Output of a DFT surrogate for known or invented materials (not calculations)

HoAu3 in Pm-3m / ML-r2SCAN meta-GGA / ρ(300 K): 13.2 μΩ cm
Pd5AuIn3 in P6_3/mcm / ML-r2SCAN meta-GGA / ρ(300 K): 11.1 μΩ cm